Estimates from a network trained on simulations for real and hypothetical materials (not simulated directly)

an ML model of a learned potential run on amorphous Al71La22Si7 oxide finished: ρ_mass = 3.8 g/cm3
ML-r2SCAN run on PdPtS2 [Pmna], at 300 K finished: isotopically pure lattice thermal conductivity = 45 W m-1 K-1
ML-r2SCAN run on Pt5Sc6 [Immm] finished: enthalpy of formation = -1.2 eV/atom
ML-r2SCAN run on non-crystalline Co45Ti14W7B34 (remark: a learned potential made the glass; the modulus is about 15% above a fully relaxed glass's) finished: elastic modulus (E) = 224 GPa